{"formula": "InₓGa₁₋ₓAs (x = 0.8125)/CdS₁₋ₓTeₓ (x = 0.125) heterojunction, strained to Ge (110)", "xc": "ML-HSE06 + SOC", "estimated band gap E_g of the first layer [eV]": 0.457}
{"formula": "hexagonal URh₂Al₃", "sg": "P6/mmm, no. 191", "xc": "ML-r²SCAN", "imaginary part of the relative permittivity at 633 nm": 16.8}